Surrogate-model predictions

surrogate r²SCAN+rVV10 run on cubic TmMg(100)/monoclinic Y2MoO6(010) (remark: this method failed a lab check: work of separation) finished: work of separation = 3.36 J/m²
surrogate r²SCAN+rVV10 run on body-centered cubic Ta(100)/cubic Nb3Pt(100) finished: work of separation = 4.62 J/m²
surrogate r²SCAN+rVV10 run on hexagonal Hf(0001)/orthorhombic Sr3Sn2O7(100) (remark: this method failed a lab check: work of separation) finished: work of separation = 1.56 J/m²
surrogate r²SCAN+rVV10 run on Pm-3m VIr3(100) on Pnma Sb2Se3(100) (remark: this method failed a lab check: work of separation) finished: work of separation = 3.02 J/m²
surrogate r²SCAN+rVV10 run on cubic Laves phase LuIr2(100)/cubic FeNi3(100) finished: work of separation = 4.07 J/m²
surrogate r²SCAN+rVV10 run on cubic YPt3(100)/tetragonal CuAu(110) finished: work of separation = 3.35 J/m²
surrogate r²SCAN+rVV10 run on rhombohedral MgAl2Se4(0001)/rhombohedral CuInO2(01-12) finished: work of separation = 0.4 J/m²
surrogate r²SCAN+rVV10 run on Cmcm YGe(001) on Pm-3m LiTl(110) finished: work of separation = 1.34 J/m²
surrogate r²SCAN+rVV10 run on Fm-3m Rh(100) on P63/mmc Ti2AlN(0001) finished: work of separation = 6.71 J/m²
surrogate r²SCAN+rVV10 run on P21/c NdPO4(010) on Fm-3m BaS(100) finished: work of separation = 0.46 J/m²
surrogate r²SCAN+rVV10 run on tetragonal Sn(101)/cubic Ge(111) (remark: this method failed a lab check: work of separation) finished: work of separation = 1.54 J/m²
surrogate r²SCAN+rVV10 run on P21/c Pd7Se2(001) on R-3m Bi(0001) finished: work of separation = 1.28 J/m²